Estimated by a model fitted to DFT

With ML-estimated r2SCAN, we obtain for interstitial P diffusion in zircon-type hafnium orthosilicate (1+ charge state) a migration barrier of 1.15 eV. With estimated r2SCAN, we obtain for Ge migration by the interstitial mechanism in BeO (space group P63mc) (wurtzite, charge +4) a migration barrier of 2.84 eV. With ML-r2SCAN, we obtain for interstitial Cd diffusion in corundum aluminium oxide (2+ charge state) a migration barrier of 2.2 eV. Calculations on interstitial As diffusion in bulk 2H-tungsten disulphide (1+ charge state) with ML-HSE06 yield a migration barrier of 0.87 eV. Calculations on interstitial Pt diffusion in wurtzite zinc(II) oxide (2+ charge state) with estimated HSE06 yield a migration barrier of 1.1 eV. Calculations on vacancy-assisted diffusion of substitutional Fe on Ge sites in diamond-cubic germanium (1+ charge state) with estimated HSE06 yield a migration barrier of 0.92 eV. With ML-r2SCAN, we obtain for Cu migration by the interstitial mechanism in C (space group Fd-3m) (diamond-cubic, charge -1) a migration barrier of 2.44 eV. Calculations on Mn migration by the vacancy mechanism in SiC (space group F-43m) (3C, on Si's site, paired with a vacancy of Si, charge +1) with estimated r2SCAN yield a migration barrier of 5.55 eV.